Estimates, from a fitted model

For each compound: ML-estimated band gap E_g [electronvolts]; ML-estimated thermal conductivity [W m⁻¹ K⁻¹]; ML-estimated rigidity modulus [GPa]; ML-estimated volume per atom [Å³]; ML-estimated static relative permittivity
Mn7SiSe5I | 2.13 1.37 21 22.3 12.0
LaAgBi | 0.09 1.35 31 27.9 25.7
BrCl7CoEu2 | 2.68 1.01 11 25.7 6.7
MnSi0.5C0.5N2 | 3.55 6.6 48 11.99 10.5
Kr0.98Ho0.02 | 10.83 2.82 1.7 45.9 2.06
Yb3NbO7 | 3.92 1.59 75 12.65 23.5
SrHgTa2SnO9 | 3.63 1.05 60 13.01 35.7
K3Dy2Br9 | 4.69 0.63 7.6 34.1 7.7